Output of a DFT surrogate for materials that may not exist

[ML-r2SCAN+rVV10] P42/mnm ZnF2(101) covered by Fm-3m NaBr(110), coincidence cell 2 (remark: this method failed a lab check): work of separation per unit area = 0.57 J/m²
[ML-r2SCAN] Nb0.49Ga0.19Te0.11S0.21 glass (remark: a learned potential made the glass): dielectric constant κ (static) = 18.7
[ML-r2SCAN+rVV10] Pm-3n V3Sb(100) on Pca21 PtGeSe(010) (remark: this method failed a lab check): work of separation per unit area = 2.56 J/m²
[ML-r2SCAN+rVV10] Fm-3m HoS(100) covered by P-6m2 WC(10-10) (remark: this method failed a lab check): work of separation per unit area = 2.76 J/m²
[ML-HSE06 with spin–orbit coupling] GeSn (Sn content 12.5%)–InGaP (In content 87.5%) heterointerface, pseudomorphic on Si0.75Ge0.25(110) (remark: this method failed a lab check): valence band discontinuity ΔEv (positive if higher in Ge0.875Sn0.125) = 1.11 eV
[ML-HSE06] cubic ZnMg3Te4 (space group No. 215), Zn-on-Te antisite (Zn_Te) (remark: further charges may be stable): acceptor level (0/-) above Ev = 2.34 eV
[ML-r2SCAN+rVV10] monoclinic SnPt2S6 (space group No. 12): formation energy per atom = -0.51 eV per atom
[ML-r2SCAN+rVV10] single-layer SnS contacted by Cu(100): unrelaxed work of adhesion = 1.10 J/m²
[ML-r2SCAN] AgIn5S8 (space group Pmma): K0 = 69 GPa
[ML-r2SCAN+rVV10] cubic Y2GeTe4 (space group No. 227): K0 = 42.9 GPa
[ML-DD-r2SCANH with spin-orbit coupling] monoclinic GeAsSe (space group No. 12): estimated energy band gap = 1.09 eV
[an ML model of the study of a defect (r2SCAN+rVV10, against HSE06's band edges, with one trapped carrier's self-interaction removed)] SrSc2Cd3HgTe8 (space group P21), Cu on Hg's site (remark: further charges may be stable): defect formation energy at mid-gap under the most favorable growth conditions = 0.13 eV
[ML-r2SCAN+rVV10] Pm-3m Po(110) covered by C2/c PrNbO4(010) (remark: this method failed a lab check): work of separation per unit area = 0.41 J/m²
[ML-r2SCAN+rVV10] monoclinic VIrS4 (space group No. 12): intraband plasma frequency = 1.24 eV
[ML-r2SCAN] orthorhombic Sm4SrBaS8 (space group No. 26): valence-band hole effective mass = 1.34 m₀
[ML-r2SCAN] BeY on amorphous ZrO2 (remark: a learned potential made the glass): unrelaxed W_sep = 4.14 J/m²